* glassy Sb65S32Ge3: ML-r2SCAN with HSE06's shift (remark: a learned potential made the glass; this method failed a lab check) estimated Tauc gap 0.43 eV
* largely disordered HfPb/amorphous Al2O3 interface, interfacial oxygen 4.5 nm⁻²: ML-r²SCAN (remark: a learned potential made the glass) unrelaxed work of separation 2.81 J/m²
* HfNi2Si2 in contact with O-terminated diamond(100): ML-r2SCAN with HSE06 band edges (remark: this method failed a lab check) electron barrier 2.98 eV
* hexagonal ordered W0.75Mo0.25S2 (space group P-6m2), Mo–W exchange defect, charge: 0: ML-r2SCAN+rVV10 energy to exchange two nearby atoms -0.09 eV
* tetragonal Al15Ag3Cu2La5 (space group I4mm): ML-r²SCAN estimated band gap 0.00 eV
* Y3Mg7Ir4 (space group C2/m): ML-r²SCAN bulk modulus 84 GPa
* amorphous Ti83La17 oxide: ML-r²SCAN (remark: a learned potential made the glass) static dielectric constant 30.6
* In0.75Ga0.25P/Al0.5Ga0.5As, coherently strained to (001)-oriented InP: ML-HSE06 + SOC (remark: this method failed a lab check) hole barrier from the first layer into the second -0.25 eV
* orthorhombic Pr6Ni10Sb12Mo4W (space group Pmn21): ML-r²SCAN bulk modulus 111 GPa
* tetragonal GaLa4NTe (space group P4/mmm): ML-r²SCAN mean linear thermal expansion at 300 K 11.1 ppm/K
* (Zr,Ta)O_x-inserted amorphous SiO2/HfO2 (inserted cations: 75% Zr, 25% Ta): ML-r²SCAN (remark: a learned potential made the glass; this method failed a lab check; the HfO2 is largely crystalline) threshold shift -0.100 V
* monoclinic SiSeS (space group P21/c), H(Se) defect: ML-DD-RSH-CAM (remark: further charges may be stable) transition level above valence band (0/-1) 2.51 eV
* Sr3Lu2Sn3O12 (space group Ia-3d), (100) surface: ML-r²SCAN ionization potential 4.60 eV
* cubic N3F12CsSn4Cl12 (space group I23): ML-r2SCAN+rVV10 formation energy -1.66 eV per atom
* trigonal Mg2YBa3O9 (space group P-3m1): ML-r²SCAN estimated band gap 0.00 eV
* Hf2RuSb3 (space group P-4m2), (100) surface: ML-r²SCAN surface energy 1.12 J/m²